tetragonal Ga2SiN3 (100) surface (I-4m2); an ML model of the study of adsorption in HSE06+D4 (starting from r²SCAN's structures); energy change on fluorine adsorption using the HSE06 hybrid functional with Grimme's D4 dispersion -1.1 eV
hexagonal Zn3Sn (10-10) surface (P63/mmc); ML-r2SCAN meta-GGA; adsorption energy of CO calculated with the r²SCAN functional -0.2 eV